| compound | space group | system | functional | remark | result |
|---|---|---|---|---|---|
| C19H20O | Cmc21 | F on O's site | ML-HSE06 | further charges may be stable | transition level above valence band (+1/0) 0.82 eV |
| CuIn2Rb5K6Cl14 | C2/m, no. 12 | - | ML-r2SCAN+rVV10 | - | hole mass 21.2 m_e |
| NiAl/CdS(10-10) | - | - | ML-r2SCAN | - | interface energy 1.08 J/m² |
| InCu16La15O48(3-2-18) | R3, no. 146 | - | ML-r2SCAN+U | - | surface energy 1.26 J/m2 |
| AuRhNb6(321) | Pm-3, no. 200 | - | ML-r2SCAN | - | work function 3.89 eV |
| Bi2TeO6 | P321 | - | ML-HSE06 | - | predicted band gap 3.79 eV |
| AuBiTe | P213, no. 198 | - | ML-r2SCAN+rVV10 | - | formation energy -0.08 eV/atom |
| PdAs2 on In2AsP(110) | - | - | ML-r2SCAN | - | interface energy 0.84 J/m² |
| interface of β-Ga1.25Al0.75O3 with β-Ga1.75Sc0.25O3 on a (001) β-Al0.5In0.25Ga1.25O3 substrate | - | - | an ML model of a dielectric-dependent hybrid + SOC | this method failed a lab check | electron barrier from the first layer into the second -0.39 eV |
| Li2CdPbS4 | P1 | at 300 K | ML-r2SCAN | - | isotopically pure lattice thermal conductivity 4.1 W/(m K) |
| Mn3CrSr2 | Cmcm, no. 63 | - | ML-HSE06 | - | predicted band gap 0.00 eV |
| GeBeTe2 | Cm, no. 8 | - | ML-r2SCAN+rVV10 | - | bulk modulus 35.7 GPa |
| amorphous Hf21.1Ta6.9Al5O67 | - | - | ML-r2SCAN | a learned potential made the glass | static dielectric constant 17.7 |
| amorphous Ge27Sb13S60 | - | - | ML-r2SCAN with HSE06's shift | a learned potential made the glass; this method failed a lab check | predicted Tauc gap 1.83 eV |
| amorphous germanium-arsenic-sulfur (24 at.% Ge, 41 at.% As and 35 at.% S) | - | - | ML-r2SCAN+rVV10 | a learned potential made the glass | Young's modulus 25.9 GPa |
| lanthanum yttrium oxide (LaYO3) | C2/c, no. 15 | (001) face | ML-r2SCAN | - | ionization energy 5.02 eV |
| DyCuPb | P63mc | - | ML-PBEsol | - | shear modulus 51 GPa |
| Hf(0001) on AlPO4(10−12) (berlinite structure) | - | - | ML-r2SCAN+rVV10 | this method failed a lab check | work of separation 1.83 J/m² |
| interface of Sr0.5Pb0.5Sn0.75Ti0.25O3 with LaScO3 on a (001) LaGa0.75Sc0.25O3 substrate | - | - | an ML model of a dielectric-dependent hybrid + SOC | this method failed a lab check | hole barrier from the first layer into the second 0.63 eV |
| interface of Ga0.25In0.75As with Ga0.1875Al0.8125P on a (001) GaAs substrate | - | - | ML-HSE06 + SOC | this method failed a lab check | electron barrier from the first layer into the second 0.35 eV |
| Mg2HfB6 | P6/mmm | (11-24) surface | ML-RPBE | - | adsorption energy of O by RPBE -1.92 eV |
| amorphous Sn18.5In11.6Ga6.2O63.7 | - | - | ML-r2SCAN+rVV10 | a learned potential made the glass | Young's modulus 122 GPa |
| amorphous phosphorus-tellurium-selenium (22 at.% P, 42 at.% Te and 36 at.% Se) | - | - | ML-r2SCAN+rVV10 | a learned potential made the glass | density 4.68 g/cm³ |
| CaCdI2Cl2 | Cm | - | ML-r2SCAN+rVV10 | without LO-TO splitting | highest zone-center phonon frequency 250 cm-1 |